Estimated by a model fitted to DFT

fcc Rh(111) with an orthorhombic PdGe(011) overlayer was studied in ML-predicted r2SCAN+rVV10, where its work of separation W_sep equals 3.23 J/m^2.
R-3m Pt2Te3(0001) on Pm-3m HoHg(110) was studied in ML-predicted r2SCAN+rVV10, where its work of separation W_sep equals 1.47 J/m^2.
Within ML-predicted r2SCAN+rVV10, P63/mmc MgMoN2(0001) on Fddd Ag2SeO4(001) is found to have a work of separation W_sep of 1.8 J/m^2.
Within ML-predicted r2SCAN+rVV10, tetragonal Ti5Si4(100) with a hexagonal MoC(10-10) overlayer is found to have a work of separation W_sep of 4.54 J/m^2.